Surrogate-model predictions for real and hypothetical materials:

When a SrxCa1−xTiO3 (x = 0.5)/NaSbO3 heterostructure, pseudomorphic on KTaO3(001) is calculated with an ML model of a dielectric-dependent hybrid with spin–orbit coupling (remark: this method failed a lab check), the hole barrier from the first layer into the second is 0.84 eV.
We ran ML-r2SCAN on monoclinic BeH2S2O8 (P21/c) and found that its electronic permittivity is 2.25.